# Surrogate-model predictions for known or invented materials (not simulated directly)

With ML-r2SCAN, we obtain for a-Al$_{0.59}$Ti$_{0.35}$Hf$_{0.06}$O$_{1.705}$ (remark: a learned potential made the glass) a static dielectric constant of 15.0. Calculations on a-As$_{8}$In$_{41}$S$_{30}$Se$_{21}$ with ML-r2SCAN (remark: a learned potential made the glass) yield a static dielectric constant of 17.1. Calculations on a-Zr$_{0.89}$Ti$_{0.11}$O$_{2}$ with ML-r2SCAN (remark: a learned potential made the glass) yield a static dielectric constant of 24.4. With ML-r2SCAN, we obtain for amorphous Y45Al31Ti24 oxide (remark: a learned potential made the glass) a static dielectric constant of 17.3. With ML-r2SCAN, we obtain for a-Hf$_{0.69}$B$_{0.16}$Si$_{0.15}$O$_{1.92}$ (remark: a learned potential made the glass) a static dielectric constant of 13.6. With ML-r2SCAN, we obtain for a-Zr$_{0.59}$Al$_{0.31}$Ga$_{0.1}$O$_{1.795}$ (remark: a learned potential made the glass) a static dielectric constant of 17.9. With ML-r2SCAN, we obtain for a-Ba$_{0.85}$Si$_{0.15}$O$_{1.15}$ (remark: a learned potential made the glass) a static dielectric constant of 16.7. Calculations on a-Ta$_{0.74}$Sr$_{0.26}$O$_{2.11}$ with ML-r2SCAN (remark: a learned potential made the glass) yield a static dielectric constant of 16.5. With ML-r2SCAN, we obtain for amorphous Si39Al30W26La5 oxide (remark: a learned potential made the glass) a static dielectric constant of 6.42. With ML-r2SCAN, we obtain for a-Te$_{0.54}$Nb$_{0.25}$W$_{0.21}$O$_{2.335}$ (remark: a learned potential made the glass) a static dielectric constant of 24.1. Calculations on amorphous Pd80Mg20 oxynitride with 40% N with ML-r2SCAN (remark: a learned potential made the glass) yield a static dielectric constant of 15.7. Calculations on a-Y$_{0.66}$Si$_{0.34}$O$_{1.67}$ with ML-r2SCAN (remark: a learned potential made the glass) yield a static dielectric constant of 13.5.